Estimated by a model fitted to DFT

crystal	symmetry	system	functional	migration barrier [eV]
zinc blende BAs	#216	vacancy-mediated hafnium diffusion on the boron sublattice, q=+2	estimated r2SCAN	3.79
Al2O3	C2/m	Sn migration by the interstitial mechanism, θ-phase, charge +2	ML-r2SCAN	1.17
SiC	F-43m	Be migration by the interstitial mechanism, 3C, charge 0	estimated r2SCAN	2
wurtzite GaN	#186	diffusion of interstitial iodine, q=+1	ML-predicted r2SCAN	1.22
diamond-cubic C	#227	vacancy-mediated antimony diffusion on the carbon sublattice, q=+1	ML-estimated HSE06	11.11
rutile GeO2	#136	diffusion of interstitial hydrogen, q=-1	ML-predicted r2SCAN	0.71
bixbyite Sc2O3	#206	diffusion of interstitial niobium, q=+5	ML-r2SCAN	2.28
Y2O3	Ia-3	S migration by the vacancy mechanism, bixbyite, on O's site, paired with a vacancy of O, charge 0	ML-r2SCAN	2.9
fluorite-type NiSi2	#225	vacancy-mediated copper diffusion on the silicon sublattice	estimated r2SCAN	1.76
zinc blende ZnSe	#216	vacancy-mediated rhenium diffusion on the zinc sublattice, q=+3	ML-predicted r2SCAN	2.13
monoclinic ZrO2	#14	diffusion of interstitial aluminum, q=+3	estimated r2SCAN	2.21
HfSiO4	I41/amd	Cl migration by the vacancy mechanism, zircon-type, on O's site, paired with a vacancy of O, charge -1	surrogate HSE06	4.6